# Values estimated by a neural network for possibly hypothetical materials (not simulated directly)

Within an ML model of a learned potential, a-Al<sub>16</sub>Ge<sub>17</sub>S<sub>67</sub> is found to have a mass density of 2.4 g cm⁻³. Within ML-r2SCAN+rVV10, Ru(0001) on top of C-terminated antiperovskite-type Ti<sub>3</sub>AlC(111) (remark: this method failed a lab check) is found to have a work of separation of 5.4 J m-2.